Surrogate-model predictions

Crystal	Symmetry	System	Theory	Remark	Result
aluminum nitride	-	H(i)-As(N) complex	surrogate DFT-HSE06	shallow levels aren't counted	(3+/2+) defect level above the top of the valence band 0.26 eV
zinc oxide	-	Ti(Zn)-Al(Zn) complex	estimated DFT-HSE06	-	E_bind (energy cost of separating the pair) for EF at the VBM -0.92 eV
silicon	-	Na(i)-Fe(i) complex	ML-predicted DFT-HSE06	shallow levels aren't counted	(2+/+) defect level above the top of the valence band 0.33 eV
Al2O3	C2/m	W migration by the interstitial mechanism, θ-phase, charge +3	surrogate DFT-r2SCAN	-	migration barrier 1.58 eV
CuAu-I ordered InGaAs2	-	Cu(Ga)-Be(Ga) complex, atomically ordered alloy	ML-DFT-HSE06	-	E_bind (energy cost of separating the pair) for EF at the VBM 0.09 eV
A-lanthanum oxide	-	Si(La)-B(La) complex	ML-predicted DFT-HSE06	shallow levels aren't counted	(+/-) defect level above the top of the valence band 4.48 eV
silicon carbide	F-43m, no. 216	Si-vacancy-assisted migration of Si-site Sn, 3C, doubly negative	ML-estimated DFT-r2SCAN	-	migration barrier 3.69 eV
monoclinic zirconia	P21/c, no. 14	S(O)-Ba(Zr) complex	ML-DFT-HSE06	shallow levels aren't counted	(0/2-) defect level above the top of the valence band 2.55 eV
indium phosphide	-	P-vacancy-assisted migration of P-site I, singly positive	ML-estimated DFT-r2SCAN	-	migration barrier 2.48 eV
indium oxide	Ia-3, no. 206	In-vacancy-assisted migration of In-site Li, bixbyite, net charge -5	estimated DFT-r2SCAN	-	migration barrier 1.56 eV
zinc-blende GaP	F-43m	Mn on Ga's site next to W on Ga's site	ML-DFT-HSE06	-	E_bind (energy cost of separating the pair) for EF at the CBM 0.05 eV
lanthanum aluminate	R-3c, no. 167	interstitial Mn diffusion, rhombohedral, singly positive	estimated DFT-HSE06	-	migration barrier 1.33 eV
IGZO	P2/m, no. 10	complex formed by interstitial vanadium and a Ga-site vacancy, atomically ordered alloy	ML-DFT-HSE06	-	E_bind (energy cost of separating the pair) for EF at midgap 4.77 eV
hafnium oxide	Pca21, no. 29	Mo(Hf)-F(O) complex	ML-predicted DFT-HSE06	shallow levels aren't counted	(0/2-) defect level above the top of the valence band 4.94 eV
carbon	Fd-3m, no. 227	O(i)-Ga(C) complex	ML-predicted DFT-HSE06	shallow levels aren't counted	donor ionization energy (+/0) 4.21 eV
germanium	-	F(i)-B(Ge) complex	ML-DFT-HSE06	shallow levels aren't counted	(0/2-) defect level above the top of the valence band 0.58 eV
beta-gallium oxide	-	Ca(Ga)-C(Ga) complex	surrogate DFT-HSE06	-	E_bind (energy cost of separating the pair) for Fermi level at the host's own trapped hole's level 0.95 eV
HZO	Pc, no. 7	interstitial Mn diffusion, ordered ferroelectric, triply positive	ML-estimated DFT-r2SCAN	-	migration barrier 2.18 eV
2H-molybdenum disulfide	P63/mmc, no. 194	N(S)-Ge(Mo) complex	surrogate DFT-HSE06	shallow levels aren't counted	(-/2-) defect level above the top of the valence band 0.8 eV
α-quartz silica	P3221, no. 154	Be(i)-C(O) complex	surrogate DFT-HSE06	shallow levels aren't counted	(+/0) defect level above the top of the valence band 5.02 eV
c-boron nitride	-	V(N)-La(B) complex	estimated DFT-HSE06	-	E_bind (energy cost of separating the pair) for (La(B)-V(N))^{•••} formed from La(B)^{•} + V(N)^{••} 3.59 eV
wurtzite GaN	P63mc	S on N's site next to interstitial O	estimated DFT-HSE06	shallow levels aren't counted	(+/-) defect level below the bottom of the conduction band 1.2 eV
rutile GeO2	P42/mnm	Ag on Ge's site next to Si on Ge's site	estimated DFT-HSE06	shallow levels aren't counted	acceptor ionization energy (0/-) 0.98 eV
magnesium oxide	-	Se(O)-K(Mg) complex	estimated DFT-HSE06	-	E_bind (energy cost of separating the pair) for neutral defects 1.35 eV